1. Ca2CoCrN4 [Pmn21]: ML-r2SCAN meta-GGA m*_DOS (electrons) 3.8 m₀
2. K2Sr(SeO3)2 [R-3m]: ML-r2SCAN meta-GGA m*_DOS (electrons) 5.4 m₀